Learned estimates of DFT results for real and hypothetical materials (not first-principles results)

* Bi<sub>6</sub>O<sub>8</sub>Te (01-12) (space group No. 148): ML-r²SCAN tensile surface stress averaged over directions 0.18 N/m
* (PS)(CrF<sub>5</sub>)(PS<sub>3</sub>) (space group No. 107): ML-r²SCAN+rVV10 estimated least direct gap with spin-orbit coupling 2.31 eV
* CaPdSi<sub>3</sub> (space group No. 107): ML-r²SCAN least unscreened plasma energy over polarisations 4.12 eV
* Lu<sub>2</sub>ON (space group No. 15): ML-r²SCAN interband ε2 (0.5 eV) 11.2
* AcMgGeF (space group No. 166): ML-r²SCAN with spin–orbit coupling conduction spin splitting coefficient α 0.0000 eV Å
* La5Co2B6 (space group R-3m): ML-r²SCAN elastic constant (C13) 29 GPa
* GaSb/Zn0.25Cd0.1875Mg0.5625S0.375Se0.625 on InP(001): ML-HSE06 with spin–orbit coupling estimated second layer's gap 2.85 eV
* HgIrCl<sub>5</sub> (space group No. 102): ML-r²SCAN with spin–orbit coupling conduction spin splitting coefficient α 0.0992 eV Å